Surrogate-model predictions

YSi2(001) [I41/amd] on top of ZrGe2(001) [Cmcm] | ML-predicted r²SCAN+rVV10 | work of separation 1.9 J/m²
R-3m LiPb(01-12) on Cmc21 BaMgF4(010) | ML-predicted r²SCAN+rVV10 (remark: this method failed a lab check: work of separation) | work of separation 0.5 J/m²
NdB6(111) [Pm-3m] on top of TaO2(101) [P42/mnm] | ML-predicted r²SCAN+rVV10 | work of separation 2 J/m²
interface between Hf(0001) and N-ended δ-MoN-type MoN(11−20) | ML-predicted r²SCAN+rVV10 (remark: this method has passed no lab check, and failed one on pairs that react) | work of separation 4.5 J/m²
Fm-3m Ag(100) on P42/mnm MnF2(101) | ML-predicted r²SCAN+rVV10 (remark: this method failed a lab check: work of separation) | work of separation 0.6 J/m²
interface between Cr(110) and B-ended aluminium diboride-type VB2(0001) | ML-predicted r²SCAN+rVV10 (remark: this method has passed no lab check, and failed one on pairs that react) | work of separation 5.3 J/m²
P63/mmc CuAlO2(10-10) on Pm-3m PbTiO3(100) | ML-predicted r²SCAN+rVV10 | work of separation 1 J/m²
NaMgF3(001) [Pnma] on top of ErNiSb(110) [F-43m] | ML-predicted r²SCAN+rVV10 | work of separation 0.8 J/m²
Pnnm PtGe2(110) on Fm-3m Co(111) | ML-predicted r²SCAN+rVV10 | work of separation 2.8 J/m²
SrHg(100) [Pm-3m] on top of ZnSnAs2(110) [I-42d] | ML-predicted r²SCAN+rVV10 (remark: this method failed a lab check: work of separation) | work of separation 1.6 J/m²
TiB2(0001) [P6/mmm] on top of CuGaSe2(110) [I-42d] | ML-predicted r²SCAN+rVV10 (remark: this method failed a lab check: work of separation) | work of separation 3.1 J/m²
ThRh3(111) [Pm-3m] on top of Nb5Ge3(110) [I4/mcm] | ML-predicted r²SCAN+rVV10 | work of separation 4.2 J/m²
Zr2InN(0001) [P63/mmc] on top of V3Si(111) [Pm-3n] | ML-predicted r²SCAN+rVV10 | work of separation 4.2 J/m²
P21/c Pd7Se2(10-1) on Fm-3m NaCl(100) | ML-predicted r²SCAN+rVV10 (remark: this method failed a lab check: work of separation) | work of separation 0.6 J/m²
CuAu(101) [P4/mmm] on top of KBr(100) [Fm-3m] | ML-predicted r²SCAN+rVV10 (remark: this method failed a lab check: work of separation) | work of separation 0.5 J/m²
Al(111) [Fm-3m] on top of AlF3(01-12) [R-3c] | ML-predicted r²SCAN+rVV10 (remark: this method failed a lab check: work of separation) | work of separation 0.3 J/m²
P-3m1 NiTe2(0001) on R-3m GeSb2Te4(0001) | ML-predicted r²SCAN+rVV10 (remark: this method failed a lab check: work of separation) | work of separation 0.3 J/m²
Im-3m Nb(110) on F-43m LiZnN(110) | ML-predicted r²SCAN+rVV10 (remark: this method failed a lab check: work of separation) | work of separation 3.1 J/m²
F-43m ZnS(111)B on P-3m1 MgCl2(0001) | ML-predicted r²SCAN+rVV10 | work of separation 0.2 J/m²
Fm-3m Cu(110) on Pnma BaCu2Se2(001) | ML-predicted r²SCAN+rVV10 (remark: this method failed a lab check: work of separation) | work of separation 2.2 J/m²
WC(10-10) [P-6m2] on top of La2BiO2(101) [I4/mmm] | ML-predicted r²SCAN+rVV10 | work of separation 1.6 J/m²
HfZrO4(102) [P21] [ferroelectric hafnia (210)] on top of CaCO3(10-11) [R-3c] | ML-predicted r²SCAN+rVV10 | work of separation 1.6 J/m²
Cmcm TiSi2(010) on I4/m Nb5Te4(110) | ML-predicted r²SCAN+rVV10 | work of separation 1.8 J/m²
Fm-3m HfO2(111) on Fm-3m Rb2Te(111) | ML-predicted r²SCAN+rVV10 | work of separation 0.3 J/m²